Output of a DFT surrogate for possibly hypothetical materials:

According to ML-r²SCAN and r²SCAN+rVV10, KLaS2 (R-3m) has an electronic polarizability of 14.4 Å³ per formula unit.

According to ML-HSE06 hybrid DFT, Ti3O4Cl2 (Pmn21) has an electronic polarizability of 17.7 Å³ per formula unit.

According to ML-HSE06 hybrid DFT, LaSc2TaO7 (Cmcm) has an electronic polarizability of 17.4 Å³ per formula unit.

According to ML-r2SCAN meta-GGA, Y2ScZrO5N (Pm) has an electronic polarizability of 17.3 Å³ per formula unit.

At the ML-HSE06 hybrid DFT level, AgIO2F2 (Pca2_1) shows an electronic polarizability of 9.5 Å³ per formula unit.

At the ML-r2SCAN meta-GGA level, BaLa2In2O7 (P42/mnm) shows an electronic polarizability of 22.8 Å³ per formula unit.

According to ML-HSE06 hybrid DFT, CsAlUO2(PO4)2 (P-1) has an electronic polarizability of 20.1 Å³ per formula unit.

At the ML-r²SCAN and r²SCAN+rVV10 level, Rb2Cu2CaBr8 (C2/m) shows an electronic polarizability of 47.0 Å³ per formula unit.

At the ML-r²SCAN+rVV10 and HSE06 level, TlLuS2 (R-3m) shows an electronic polarizability of 15.3 Å³ per formula unit.

According to ML-r²SCAN and r²SCAN+rVV10, Ba3SbN (P6_3/mmc) has an electronic polarizability of 27.9 Å³ per formula unit.

At the ML-r²SCAN+U and HSE06 level, BiNi2AlP2O10 (P2_1/m) shows an electronic polarizability of 19.2 Å³ per formula unit.

According to ML-r2SCAN meta-GGA, AuSO3 (P21/c) has an electronic polarizability of 9.3 Å³ per formula unit.

At the ML-HSE06 hybrid DFT level, MnTeO3 (R3c) shows an electronic polarizability of 8.6 Å³ per formula unit.

According to ML-r2SCAN meta-GGA, SrGeB2S6 (P1) has an electronic polarizability of 28.1 Å³ per formula unit.

At the ML-HSE06 hybrid DFT level, Sr3MgMnO6 (R-3c) shows an electronic polarizability of 17.0 Å³ per formula unit.

At the ML-r2SCAN meta-GGA level, CdGaSbS (P-4m2) shows an electronic polarizability of 19.6 Å³ per formula unit.

At the ML-r2SCAN meta-GGA level, Sr3AlZrTaO9 (P3m1) shows an electronic polarizability of 23.1 Å³ per formula unit.

At the ML-r²SCAN+U and HSE06 level, AgCuCr2O4 (P-6m2) shows an electronic polarizability of 13.4 Å³ per formula unit.

According to ML-HSE06 hybrid DFT, SrV2O6 (C222) has an electronic polarizability of 14.0 Å³ per formula unit.

At the ML-HSE06 hybrid DFT level, Ga2SeS2 (I41md) shows an electronic polarizability of 16.7 Å³ per formula unit.

At the ML-r²SCAN and r²SCAN+rVV10 level, Sr2CaHg2S5 (P6_3mc) shows an electronic polarizability of 38.3 Å³ per formula unit.

At the ML-r²SCAN and r²SCAN+rVV10 level, C10H12O4S (P2_1) shows an electronic polarizability of 20.0 Å³ per formula unit.

At the ML-HSE06 hybrid DFT level, KTa(BO3)2 (C2) shows an electronic polarizability of 11.8 Å³ per formula unit.

At the ML-HSE06 hybrid DFT level, RbYSe2 (Cmce) shows an electronic polarizability of 16.1 Å³ per formula unit.

According to ML-r²SCAN+U and HSE06, KTcNiPbO7 (P-1) has an electronic polarizability of 19.0 Å³ per formula unit.

At the ML-r2SCAN meta-GGA level, AgCrSi3O8 (P-1) shows an electronic polarizability of 15.4 Å³ per formula unit.

At the ML-HSE06 hybrid DFT level, VNb(PO4)2 (P3m1) shows an electronic polarizability of 17.8 Å³ per formula unit.

At the ML-r2SCAN meta-GGA level, BHfSbO6 (C2) shows an electronic polarizability of 11.7 Å³ per formula unit.

According to ML-r2SCAN meta-GGA, SrAg2SnS4 (I222) has an electronic polarizability of 29.1 Å³ per formula unit.

At the ML-HSE06 hybrid DFT level, CdBeTe2 (P-4m2) shows an electronic polarizability of 18.1 Å³ per formula unit.

According to ML-HSE06 hybrid DFT, Y6Ga10GeRuO28 (P2_12_12) has an electronic polarizability of 46.0 Å³ per formula unit.

According to ML-r2SCAN meta-GGA, CaMgSi2O6 (C2/c) has an electronic polarizability of 10.1 Å³ per formula unit.